Properties predicted by machine learning for possibly hypothetical materials (not simulated directly)

formula & space group & functional & VBM depth below vacuum [eV] \\
\hline
(130)-oriented Cs$_{3}$SI surface & Cmcm, no. 63 & ML-DFT (r2SCAN) & 3.09 \\
(11$\bar{1}$)-oriented Ac$_{4}$Al$_{2}$O$_{9}$ surface & P2$_{1}$/c, no. 14 & ML-DFT (r2SCAN) & 4.66 \\